These calculated values have been blurred a little, so none is exact

Q: What does approximate HSE06 hybrid DFT give for a Si–W defect pair (SiHf–WHf) in baddeleyite-type HfO2?
A: The association energy (Si_Hf^+1 + W_Hf^+2 → (Si_Hf–W_Hf)^+3, positive means attraction) is 0.69 eV.